Approximate values from a learned model for known or invented materials (not simulated directly).

[ML-r²SCAN+rVV10] a-Ge₁₁Si₇Te₈₂ (at.%) (remark: a learned potential made the glass): density = 5.3 g/cc